Surrogate-model predictions

ML-estimated r²SCAN+rVV10 run on Pm-3m NbIr3(111) on P-3m1 PtSe2(0001) finished: work of separation = 1.9 J/m²
ML-estimated r²SCAN+rVV10 run on I4_1/amd YSi2(001)/Pm-3m ThTe(111) finished: work of separation = 2.2 J/m²
ML-estimated r²SCAN+rVV10 run on I4/mmm Ca4As2O(101)/P6_3/m LaBr3(10-10) finished: work of separation = 0.6 J/m²
ML-estimated r²SCAN+rVV10 run on P63/m Nb3Te4(10-10) on Pm-3m K3OI(100) (remark: this method failed a lab check: work of separation) finished: work of separation = 1.2 J/m²
ML-estimated r²SCAN+rVV10 run on Fm-3m PmPo(100) on Fm-3m Al(111) finished: work of separation = 1.2 J/m²
ML-estimated r²SCAN+rVV10 run on Pm-3m Ti3AlN(100) on C2/m Ni3Sn4(001) finished: work of separation = 3.1 J/m²
ML-estimated r²SCAN+rVV10 run on P-62m TaN(11-20)/Fd-3m LiZn(110) finished: work of separation = 2.3 J/m²
ML-estimated r²SCAN+rVV10 run on Fd-3m ZrMo2(111)/P-3m1 SnS2(0001) (remark: this method failed a lab check: work of separation) finished: work of separation = 3.6 J/m²
ML-estimated r²SCAN+rVV10 run on Fm-3m Pb(111)/P6/mmm YSi2(11-20) finished: work of separation = 1 J/m²
ML-estimated r²SCAN+rVV10 run on P4/mmm MnAl(001)/R-3m Sr2NI(11-20) (remark: this method failed a lab check: work of separation) finished: work of separation = 1.2 J/m²
ML-estimated r²SCAN+rVV10 run on P6_3/mmc Tl(10-10)/Fm-3m Al(110) finished: work of separation = 1 J/m²
ML-estimated r²SCAN+rVV10 run on Fm-3m KBr(100)/R-3 Y6WO12(01-12) finished: work of separation = 0.7 J/m²
ML-estimated r²SCAN+rVV10 run on Fm-3m Au(100)/I-42d ZnGeAs2(100) (remark: this method failed a lab check: work of separation) finished: work of separation = 1.5 J/m²
ML-estimated r²SCAN+rVV10 run on P-3m1 Ni2In3(10-10)/Pmc2_1 AlInN2(110) [wurtzite (10-10)] (remark: this method failed a lab check: work of separation) finished: work of separation = 1.9 J/m²
ML-estimated r²SCAN+rVV10 run on Pna2_1 MgGeN2(010)/Pnma Ba3GeO(010) finished: work of separation = 1.1 J/m²
ML-estimated r²SCAN+rVV10 run on F-43m CuBr(110)/Fm-3m NaBr(100) finished: work of separation = 0.2 J/m²